Please note that all values here are machine-learned estimates of the indicated method's results, not actual calculations or measurements. Some random noise has been added.

Using ML-HSE06, we find that the binding energy (cost of moving the two defects far apart, all species neutral) for a complex of a substitutional Sr atom and H at an interstitial site at nearest-neighbour separation in Ge is about 1.7 eV.
In the ML-HSE06 description of Si containing interstitial Nb and Cl occupying one Si site as nearest neighbours (remark: all defects neutral), the binding energy is 2.3 eV.
For reference, the ML-HSE06 association energy (energy released on pairing, with all species neutral) for an extra Cr atom between lattice sites next to substitutional N in Si (Fd-3m) is 2.13 eV.
Result for the first-neighbour pair formed by a vacancy and Mo substituting for Si in Si (Fd-3m), ML-HSE06 level, binding energy (separated minus paired, all defects neutral): 2.3 eV.
The ML-HSE06 data give the neutral-pair binding energy for the nearest-neighbour configuration of a single Zr atom replacing Ge and the Mn_Ge substitutional defect in SiGe, ordered as zinc blende (the real alloy is random) as about 0.69 eV.
The table lists the ML-HSE06 pair dissociation energy (energy needed to split the neutral pair into isolated neutral defects) for a complex of Ta substituting for Si and an extra Na atom between lattice sites at nearest-neighbour separation in silicon as 1.3 eV.
Density functional theory with ML-HSE06 puts the incremental interstitial binding energy for a complex of one vacancy and one Mg on adjoining lattice sites in germanium after capturing the Ni interstitial (remark: all defects neutral) at about 2.1 eV.
Based on ML-HSE06, the interstitial trapping energy for silicon containing the Ta_i defect attached to a vacancy decorated with one Se on adjacent substitutional sites (remark: all defects neutral) is estimated at 3.1 eV.
When a single Ga atom replacing Ge immediately neighbouring interstitial Hf in SiGe (F-43m) is treated with ML-HSE06, the pair binding energy (energy of the isolated neutral defects minus that of the neutral pair) is 2.0 eV.
